{"compound": "P6/mmm CoSn(10-10) on Pmn21 Cu3AsS4(010)", "method": "ML-r²SCAN+rVV10", "remark": "this method failed a lab check", "interfacial work of separation [J/m2]": 1.87}
{"compound": "NaTaO₃(010)/Cd(0001) interface", "method": "ML-r²SCAN+rVV10", "remark": "this method failed a lab check", "interfacial work of separation [J/m2]": 0.45}
{"compound": "Cs₃RbAu₆S₅", "space_group": "P31m", "method": "ML-r²SCAN+rVV10", "electron band mass [m_0]": 0.67}
{"compound": "Mg₃Mn₃Sb₂Pt₃", "space_group": "P-3m1", "method": "ML-DFT (r2SCAN)", "B0 [GPa]": 100}